Estimated by a model fitted to DFT

Q: What does surrogate r2SCAN+rVV10 give for P4/mmm FeNi(100) on Pnma MoGe2(001)?
A: The ideal work of separation (W_sep) is 3.7 J/m^2.

Task: estimate the surrogate r2SCAN+rVV10 result for Ni3P(101) on Hf3AlN(010).
Answer: ideal work of separation (W_sep) 4.7 J/m^2

Task: estimate the surrogate r2SCAN+rVV10 result for NdSe(100) on TiGa3(112).
Answer: ideal work of separation (W_sep) 1.5 J/m^2

Q: What does surrogate r2SCAN+rVV10 give for Cs2PbCl6(111) on Cs2O(0001)?
A: The ideal work of separation (W_sep) is 0.6 J/m^2.